Surrogate-model predictions

According to surrogate HSE, silicon at the oxygen position paired with scandium at the titanium position (SiO–ScTi) in anatase titanium(IV) oxide has a binding energy (isolated defects minus complex) for neutral defects of 2.38 eV.
According to ML-estimated r²SCAN, Ta_i diffusion in tetragonal tin(II) oxide (P4/nmm, #129) (q=+3) has a migration barrier of 1.24 eV.
At the ML-predicted HSE level, nitrogen at the oxygen position paired with cadmium at the germanium position (NO–CdGe) in alpha-quartz germanium(IV) oxide (remark: shallow levels aren't counted) shows a (-/0) thermodynamic transition level above the valence band edge of 2.88 eV.
According to ML-predicted HSE, sulfur at the oxygen position paired with niobium at the silicon position (SO–NbSi) in quartz (silicon(IV) oxide) (P3221, #154) has a binding energy (isolated defects minus complex) for Nb_Si^{+} + S_O^{+} → (Nb_Si–S_O)^{2+} of -0.46 eV.
At the estimated HSE level, F on S's site next to Sn on Mo's site in 2H-MoS2 (P63/mmc) shows a binding energy (isolated defects minus complex) for neutral defects of 1.48 eV.
At the ML-estimated r²SCAN level, As migration by the interstitial mechanism in SnO2 (P42/mnm) (rutile, charge +1) shows a migration barrier of 0.79 eV.
According to ML-estimated HSE, vacancy-assisted diffusion of substitutional oxygen on tellurium sites in cadmium(II) telluride (CdTe) (q=+1) has a migration barrier of 1.56 eV.
At the ML-estimated HSE level, a hydrogen interstitial defect paired with indium at the hafnium position (H_i–In_Hf) in monoclinic ordered Hf0.5Zr0.5O2 (Pc, #7) (an ordered alloy) shows a binding energy (isolated defects minus complex) for neutral defects of 4.98 eV.
According to ML-HSE, a vacant strontium site paired with tantalum at the titanium position (VSr–TaTi) in tetragonal strontium titanium trioxide (remark: shallow levels aren't counted) has a (-/+) thermodynamic transition level above the valence band edge of 0.62 eV.
According to surrogate HSE, Na on Al's site next to Y on Al's site in wurtzite AlN (P63mc) has a binding energy (isolated defects minus complex) for neutral defects of 0.21 eV.
At the surrogate HSE level, strontium at the hafnium position paired with barium at the hafnium position (SrHf–BaHf) in monoclinic hafnium(IV) oxide (P21/c, #14) shows a binding energy (isolated defects minus complex) for Ba_Hf^{0} + Sr_Hf^{2-} → (Ba_Hf–Sr_Hf)^{2-} of 1.03 eV.
At the ML-HSE level, interstitial carbon paired with titanium at the silicon position (C_i–Ti_Si) in 4H-carborundum shows a binding energy (isolated defects minus complex) for Ti_Si^{0} + C_i^{+} → (Ti_Si–C_i)^{+} of 0.96 eV.
According to surrogate HSE, a copper interstitial defect paired with carbon at the oxygen position (Cu_i–C_O) in sinoite (disilicon dinitride oxide) has a binding energy (isolated defects minus complex) for C_O^{2-} + Cu_i^{+} → (C_O–Cu_i)^{-} of 2.86 eV.
At the ML-predicted HSE level, hafnium at the aluminum position paired with boron at the aluminum position (HfAl–BAl) in alpha-aluminum(III) oxide shows a binding energy (isolated defects minus complex) for neutral defects of 0.9 eV.
At the ML-estimated HSE level, Fe on Zr's site next to Nb on Zr's site in monoclinic ZrO2 (P21/c) (remark: shallow levels aren't counted) shows a (0/+) thermodynamic transition level above the valence band edge of 1.07 eV.
At the ML-r²SCAN level, W migration by the interstitial mechanism in LaAlO3 (R-3c) (rhombohedral, charge +1) shows a migration barrier of 1.58 eV.
At the surrogate HSE level, zirconium at the indium position paired with phosphorus at the gallium position (ZrIn–PGa) in monoclinic indium gallium zinc oxide (InGaZnO4) (P2/m, #10) (an ordered alloy) shows a binding energy (isolated defects minus complex) for P_Ga^{2+} + Zr_In^{+} → (P_Ga–Zr_In)^{3+} of -0.38 eV.
According to estimated HSE, As on Sc's site next to Nb on Sc's site in cubic Sc2O3 (Ia-3) has a binding energy (isolated defects minus complex) for neutral defects of 0.78 eV.
According to ML-predicted HSE, La on W's site next to Y on W's site in 2H-WS2 (P63/mmc) has a binding energy (isolated defects minus complex) for La_W^{0} + Y_W^{-} → (La_W–Y_W)^{-} of 0.86 eV.
At the ML-HSE level, Pt on Si's site next to interstitial Fe in diamond cubic Si (Fd-3m) shows a binding energy (isolated defects minus complex) for Pt_Si^{-} + Fe_i^{0} → (Pt_Si–Fe_i)^{-} of 0.91 eV.
At the ML-HSE level, N on C's site next to Si on C's site in C (Fd-3m) shows a binding energy (isolated defects minus complex) for N_C^{+} + Si_C^{0} → (N_C–Si_C)^{+} of 1.14 eV.
At the ML-r²SCAN level, Co migration by the interstitial mechanism in BN (P63/mmc) (hexagonal, charge 0) shows a migration barrier of 0.19 eV.
According to surrogate HSE, a chromium interstitial defect paired with niobium at the tungsten position (Cr_i–Nb_W) in 2H-tungsten(IV) selenide has a binding energy (isolated defects minus complex) for Fermi level at the valence band maximum of 1 eV.
According to estimated HSE, Cl on N's site next to interstitial Li in wurtzite GaN (P63mc) has a binding energy (isolated defects minus complex) for Cl_N^{0} + Li_i^{+} → (Cl_N–Li_i)^{+} of 0.22 eV.